According to ML-r²SCAN, the (10-14) surface of ScCe2C2O2 (R-3m, rhombohedral) has a surface energy of 0.99 J/m2.
According to ML-r²SCAN, the (20-21) surface of NaPt3B (P6/mmm, hexagonal) has a surface energy of 1.50 J/m2.
At the ML-r2SCAN+rVV10 level, the (110) surface of InGa2Se3 (Pnnm, orthorhombic) shows a surface energy of 0.45 J/m2.
At the ML-r2SCAN+U level, the (0001) surface of SrZn2Cl6 (P63/mcm, hexagonal) shows a surface energy of 0.15 J/m2.
At the ML-r2SCAN+rVV10 level, the (102) surface of NaMgCaGaTe4 (I-4, tetragonal) shows a surface energy of 0.42 J/m2.
According to ML-r²SCAN, the (100) surface of La2PdGe2 (C2/m, monoclinic) has a surface energy of 0.92 J/m2.
At the ML-r2SCAN+rVV10 level, the (101) surface of In14Si8Se2S7 (I-42d, tetragonal) shows a surface energy of 0.70 J/m2.
At the ML-r²SCAN level, the (10-3) surface of Sm4EuNi3C (P21/m, monoclinic) shows a surface energy of 0.98 J/m2.
According to ML-r²SCAN, the (0001) surface of LiHf2N3 (P63/mmc, hexagonal) has a surface energy of 0.96 J/m2.
According to ML-r2SCAN+rVV10, the (100) surface of Be12Al14O33 (I-4, tetragonal) has a surface energy of 2.15 J/m2.
At the ML-r2SCAN+rVV10 level, the (001) surface of Ag2Bi2GeS6 (Cc, monoclinic) shows a surface energy of 0.45 J/m2.
According to ML-r2SCAN+U+rVV10, the (-111) surface of Pd5Cr2O10 (P-1, triclinic) has a surface energy of 1.35 J/m2.
According to ML-r²SCAN, the (001) surface of PrPdSb2 (P4/nmm, tetragonal) has a surface energy of 0.79 J/m2.
According to ML-GGA-PBEsol, the (100) surface of TiHfAs (P4/nmm, tetragonal) has a surface energy of 2.04 J/m2.
At the ML-r²SCAN level, the (113) surface of CaMn4Pr8 (Pmmm, orthorhombic) shows a surface energy of 0.83 J/m2.
According to ML-r²SCAN, the (111) surface of Cu2Pb3O8 (C2/m, monoclinic) has a surface energy of 0.65 J/m2.
At the ML-r²SCAN level, the (100) surface of Rh3As2 (P-4m2, tetragonal) shows a surface energy of 1.32 J/m2.
According to ML-r²SCAN, the (120) surface of Mg2ZrSi2O8 (P212121, orthorhombic) has a surface energy of 1.30 J/m2.
At the ML-GGA-PBEsol level, the (11-24) surface of BaCuSn (P63/mmc) shows a surface energy of 0.66 J/m2.
According to ML-r²SCAN, the (10-2) surface of K5Au2In5(SO4)12 (P-1, triclinic) has a surface energy of 0.35 J/m2.
According to ML-r²SCAN, the (101) surface of Ta7Si8Ru8N (Pnma, orthorhombic) has a surface energy of 2.38 J/m2.
At the ML-r²SCAN level, the (20-21) surface of Re7MnSi16 (P6/mmm) shows a surface energy of 2.08 J/m2.
At the ML-r2SCAN+rVV10 level, the (100) surface of TlGeS (C2/c) shows a surface energy of 0.23 J/m2.
According to ML-r²SCAN, the (100) surface of Ti5Se4 (I4/m, tetragonal) has a surface energy of 0.61 J/m2.